# A fitted model's guesses for possibly hypothetical materials (not simulated directly)

[ML-PBEsol+SOC] hexagonal Sc2NSe (P6_3/mmc, no. 194): phonon-limited resistivity at 300 K = 28.0 μΩ cm
[ML-r2SCAN] triclinic W2Cu3V6Al6Sr6 (P-1, no. 2): phonon-limited resistivity at 300 K = 135 μΩ cm
[ML-r2SCAN] cubic intermetallic ScHf3Pt4Sn4 (P-43m, no. 215): phonon-limited resistivity at 300 K = 45.6 μΩ cm
[ML-PBEsol+SOC] triclinic palladium phosphide (Pd13P2) (P-1, no. 2): phonon-limited resistivity at 300 K = 30.9 μΩ cm
[ML-r2SCAN] rhombohedral platinum sulfide (Pt5S6) (R-3m, no. 166): phonon-limited resistivity at 300 K = 25.4 μΩ cm
[ML-r2SCAN] monoclinic Zn10Er3Ge2Te2C (P2, no. 3): phonon-limited resistivity at 300 K = 55 μΩ cm
[ML-r2SCAN] monoclinic ytterbium iron germanide (YbFeGe) (C2/m, no. 12): phonon-limited resistivity at 300 K = 66 μΩ cm
[ML-r2SCAN] tetragonal barium copper phosphide (BaCu2P2) (I4/mmm, no. 139): phonon-limited resistivity at 300 K = 43.3 μΩ cm
[ML-r2SCAN] monoclinic Hf2C2N (P2_1/c, no. 14): phonon-limited resistivity at 300 K = 35.3 μΩ cm
[ML-PBEsol] orthorhombic intermetallic Ti3Pd7 (Pmmm, no. 47): phonon-limited resistivity at 300 K = 44.6 μΩ cm
[ML-r2SCAN] KLa2Se3 (P-3m1): phonon-limited resistivity at 300 K = 85 μΩ cm
[ML-r2SCAN] hexagonal scandium boride (Sc2B) (P6_3/mmc, no. 194): phonon-limited resistivity at 300 K = 66 μΩ cm
[ML-r2SCAN] monoclinic intermetallic Sr3Th6Ga20Fe4 (P2_1/c, no. 14): phonon-limited resistivity at 300 K = 120 μΩ cm
[ML-r2SCAN] hexagonal calcium technetium boride (CaTcB4) (P6/mmm, no. 191): phonon-limited resistivity at 300 K = 26.4 μΩ cm
[ML-r2SCAN] cubic niobium selenide (Nb5Se2) (Pm-3m, no. 221): phonon-limited resistivity at 300 K = 49 μΩ cm
[ML-PBEsol+SOC] Hf6RuBi2 (P-62m): phonon-limited resistivity at 300 K = 79 μΩ cm